Machine-learning estimates, not calculations

## ZB InP, nearest-neighbour pair of substitutional Hf on the In site and one P atom in place of a host In atom
ML-estimated HSE06 results
binding energy in the neutral charge state: 0.27 eV

## α-quartz SiO2, nearest-neighbor pair of a Cu_i interstitial and Y on the Si site
estimated HSE06 results
binding energy (positive if they attract) (Y_Si(-1) + Cu_i(-1) → Y_Si–Cu_i(-2)): -0.05 eV

## HfZrO4 (Pc), gallium on the hafnium site beside substitutional iron on the zirconium sublattice, an ordered alloy
estimated HSE06 results
association energy for Fe_Zr(+1) + Ga_Hf(-1) → Fe_Zr–Ga_Hf(0): 0.41 eV

## monoclinic ZrO2, complex of a B atom occupying a Zr site and a Cl atom at an interstitial site
ML-predicted HSE06 results
fixed-charge binding energy for B_Zr(-1) + Cl_i(-1) → B_Zr–Cl_i(-2): 1.11 eV

## anatase TiO2 (I41/amd), single Mn interstitial with one Fe atom in place of a host Ti atom as its nearest neighbour
ML-HSE06 results
binding energy at E_F = mid-gap: 0.68 eV

## zinc-blende BAs, C on B's site next to Ti on B's site
ML-HSE06 results
E_B (neutral): 0.52 eV

## 4H-SiC, S occupying one C site directly beside the Mg_C substitutional defect
ML-estimated HSE06 results
stabilization energy of the pair in Mg_C(-2) + S_C(+2) → Mg_C–S_C(0): 1.81 eV

## zinc-blende GaAs (F-43m), Te_As-Zr_Ga pair
ML-HSE06 results
fixed-charge binding energy (q = +2): -0.34 eV

## zinc-blende SiGe, chromium interstitial beside a germanium vacancy, an ordered alloy
ML-HSE06 results
binding energy in the neutral charge state: 2.83 eV

## α-Al2O3, nearest-neighbour pair of a single Ti atom replacing Al and the K_i defect
ML-HSE06 results
energy gain upon Ti_Al(-1) + K_i(+1) → Ti_Al–K_i(0): 0.94 eV

## β-Ga2O3, Na_Ga-F_i pair
ML-HSE06 results
binding energy for Na_Ga(-2) + F_i(-1) → Na_Ga–F_i(-3): -0.09 eV

## polar orthorhombic HfO2, Nb on Hf's site next to a vacancy of Hf
ML-HSE06 results
fixed-charge binding energy (q = -5): -0.47 eV

## beta-Si3N4, interstitial Fe directly beside the Cr_i defect
surrogate HSE06 results
binding energy (positive if they attract) (Cr_i(0) + Fe_i(0) → Cr_i–Fe_i(0)): 1.14 eV

## wurtzite AlN, Ga on Al's site next to Sr on Al's site
surrogate HSE06 results
stabilization energy of the pair in Ga_Al(0) + Sr_Al(+1) → Ga_Al–Sr_Al(+1): 0.08 eV

## sinoite (Si2N2O), first-neighbour pair formed by an interstitial F atom and the Cl interstitial
ML-estimated HSE06 results
defect-pair binding energy for Cl_i(+1) + F_i(0) → Cl_i–F_i(+1): 1.28 eV

## wurtzite GaN, La at a site normally held by Ga immediately neighbouring the Cu_i defect
ML-estimated HSE06 results
binding energy at E_F = the conduction band's bottom: 0.44 eV